ordered LaGa0.125Al0.875O3(01-2) surface [P-1], from the bulk band edges by ML-DFT-HSE06 => ionization energy 7.4 eV